Machine-learning estimates:

ML-r2SCAN predicts that Pr4Al4O11F2 [C2/c] has an effective mass of a hole (m*h) of 6.2 m_e.
ML-r2SCAN predicts that Ca2AcInO6 [Pn-3] has an effective mass of a hole (m*h) of 3.9 m_e.
ML-r2SCAN+rVV10 gives Ba2Sc2Zn3GeTe2Se6 [P-1] an effective mass of a hole (m*h) of 0.70 m_e.
ML-r2SCAN+U gives Mn(SO4)Cl [C2/c] an effective mass of a hole (m*h) of 3.6 m_e.
ML-r2SCAN gives Si3Ni2GePb2O14 [P-1] an effective mass of a hole (m*h) of 7.0 m_e.
ML-r2SCAN gives CaSi2B2O8 [P-1] an effective mass of a hole (m*h) of 4.7 m_e.
ML-r2SCAN+rVV10 predicts that Se16Fe18F2 [Fdd2] has an effective mass of a hole (m*h) of 6.5 m_e.
ML-r2SCAN+rVV10 gives SrSbSe2I [P21/m] an effective mass of a hole (m*h) of 0.79 m_e.